The following values are all machine-learning estimates of the named functional's results, rather than calculations or measurements. Some random noise has been added.

Checked the surrogate r2SCAN segregation energy for the Al interstitial at the interface that Si(110) forms with HfRu (remark: an idealized interface) and got -3.1 eV.
The table lists the surrogate r2SCAN segregation energy (dopant energy at the best interface site minus that inside the semiconductor) for Sn on a host lattice site at the interface of Si(110) with an overlayer of TiPt8 (remark: an idealized interface) as about -0.3 eV.
The surrogate r2SCAN number for the segregation energy (minimum dopant energy over interface sites minus its energy within the semiconductor) of the VGe2/Si(111) heterointerface hosting substitutional Be on the Si site (remark: an idealized interface) is -2.37 eV.
In the surrogate r2SCAN description of an extra Cl atom between lattice sites at the junction of V3Pd (relaxed from COD 1523039) and Si(111) (remark: an idealized interface), the best-site segregation energy (interface minus semiconductor interior) is -3.72 eV.
In surrogate r2SCAN, the segregation energy per dopant atom associated with interstitial Al at the Ge(001) face beneath a layer of Pt (fcc) (remark: an idealized interface) is about -3.0 eV.
For a single Zn interstitial at the plane of contact between Ni3Ge and Si(001) (remark: an idealized interface), the surrogate r2SCAN segregation energy per dopant atom is -1.8 eV.
Surrogate r2SCAN bulk-to-interface transfer energy (dopant energy at the best interface site minus that in the semiconductor) for the Sn-on-Si substitution at the interface that Si(111) forms with YGa6 (remark: an idealized interface): -0.40 eV.
For an interstitial Mn atom at the interface of Si(110) with an overlayer of TaV2 (remark: an idealized interface), the surrogate r2SCAN segregation energy per atom (most stable interface position minus a position inside the semiconductor) is -4.30 eV.
The short answer is that the surrogate r2SCAN best-site segregation energy for interstitial Mn at the interface between amorphous TaYO4 and Si(001) (remark: an idealized interface; a learned potential made the glass) is 0.07 eV.
Note on the PdGe (MnP type)/Si(111) heterointerface hosting Ge on the Si sublattice (remark: an idealized interface): dopant segregation energy with surrogate r2SCAN is 0.0 eV.
For a system consisting of one F atom in an interstitial position at the interface of Ge(110) with an overlayer of HfAl3 (remark: an idealized interface), the surrogate r2SCAN best-site segregation energy (interface minus semiconductor interior) is -1.5 eV.
Here the segregation energy per atom (most stable interface position minus a position inside the semiconductor) for the Fe interstitial at the boundary between Ge(001) and a film of Y (remark: an idealized interface) is given by surrogate r2SCAN as -2.7 eV.
Evaluating the interface segregation energy for Sn substituting for Si at the interface of Pb (fcc) on Si(001) (remark: an idealized interface) with surrogate r2SCAN gives -0.7 eV.
According to surrogate r2SCAN, the segregation energy (negative when the best interface site is more stable than a site inside the semiconductor) for substitutional Ga at an interface site in the Ti3Au/Ge(110) stack (remark: an idealized interface) equals -0.3 eV.
In the case of the S_i defect at the SiGe(110) face beneath a layer of Sb (remark: an idealized interface), the dopant segregation energy from surrogate r2SCAN is -3.7 eV.
In surrogate r2SCAN, the segregation energy per dopant atom associated with Mg substituting for Si at the junction of NiSi2 (fluorite type) and SiGe(001) (remark: an idealized interface) is -2.5 eV.
